Ag<sub>2</sub>ZnGeTe<sub>2</sub>S<sub>2</sub> (space group P1, no. 1) by ML-HSE06+D3 -> estimated band gap 1.40 eV
a-Si<sub>0.59</sub>Sr<sub>0.41</sub>O<sub>1.216</sub>N<sub>0.249</sub> by ML-HSE06 (remark: a learned potential made the glass) -> estimated E<sub>gap</sub> (incl. tail states) 4.37 eV